According to ML-DFT-HSE06, CuInHfS3 in P21/m has a predicted bandgap energy of 1.34 eV.
At the ML-r²SCAN+rVV10 level, tetragonal SnO2(100) with a hexagonal WS2(0001) overlayer (remark: this method failed a lab check) shows a work of separation (WoS) of 0.31 J/m^2.